Estimates for ideal, clean interfaces

Crystal & Functional & Remark & Work per unit area to separate the interface into two free surfaces [J/m²] \\
\hline
tetragonal LaCuOSe(100) with an orthorhombic Cu$_{3}$Sn(100) overlayer & surrogate r2SCAN+rVV10 & this method failed a lab check: work of separation & 0.9 \\
orthorhombic Cr$_{3}$C$_{2}$(101) with a L10 MnPt(110) overlayer & surrogate r2SCAN+rVV10 & - & 4 \\